Surrogate-model predictions

{"formula": "3C-SiC", "case": "complex of Bi at a Si site and Ge at a C site", "xc": "surrogate HSE06", "complex binding energy with E_F at the valence band's top [eV]": -0.41}
{"formula": "monoclinic HfO2", "case": "nearest-neighbour pair of C occupying one Hf site and one As atom in place of a host O atom", "xc": "estimated HSE06", "binding energy (positive if they attract) (As_O(+5) + C_Hf(0) → As_O–C_Hf(+5)) [eV]": 3.98}